# Predictions of a model fitted to DFT

compound & space group & case & method & remark & result \\
\hline
trigonal Sr$_3$AlZrTaO$_9$ & P3m1 & - & ML-r2SCAN & - & effective mass of electrons 0.91 m_e \\
Cd2Sn2As3Sb & C2 & - & ML-r²SCAN and r²SCAN+rVV10 & - & static dielectric constant ε$_0$ 18.8 \\
NbFe3Al2 & C2/m & (100) surface & ML-RPBE & - & RPBE-calculated adsorption energy E$_{ads}$ for CO -1.68 eV \\
amorphous SiO$_2$–P$_2$O$_5$–SrO (83.1 mol% SiO$_2$, 12.4 mol% P$_2$O$_5$, 4.5 mol% SrO) & - & - & ML-r2SCAN & a learned potential made the glass & static dielectric constant ε$_0$ 4.34 \\
(001) tetragonal ordered SiSe$_{1.2}$S$_{0.8}$ surface & I$\bar{4}$ & - & ML-r2SCAN & - & ionization potential 6.13 eV \\
Pnma NiSi(001) on Pmmm KAuO2(010) & - & - & ML-r²SCAN+rVV10 & this method failed a lab check & work of separation per unit area 0.41 J m-2 \\
Ti6CuGa & F4132 & (100) surface & ML-r2SCAN & - & E$_{surf}$ 2.00 J m-2 \\
rhombohedral Ba$_3$ZnPtO$_6$ & R$\bar{3}$c & Al dopant on a Zn site, in the growth that favours it most & ML-r²SCAN with HSE06 band edges & further charges may be stable & defect formation energy E^f for a mid-gap Fermi level 1.30 eV \\